Machine-learning estimates, not calculations

Ni3Sn4 (20-1) [C2/m]/CaI2 (0001) [P-3m1] by ML-r2SCAN+rVV10 (remark: this method failed a lab check: work of separation) => ideal work of separation (W_sep) 0.3 J/m2
BaH2 (001) [Pnma]/Mg3Sb2 (0001) [P-3m1] by ML-r2SCAN+rVV10 => ideal work of separation (W_sep) 1 J/m2
P4/mmm TaRu(101) on I4/mmm HfH2(112) by ML-r2SCAN+rVV10 => ideal work of separation (W_sep) 3.1 J/m2
CrO2 (100) [P42/mnm]/TaSb2 (001) [C2/m] by ML-r2SCAN+rVV10 => ideal work of separation (W_sep) 3 J/m2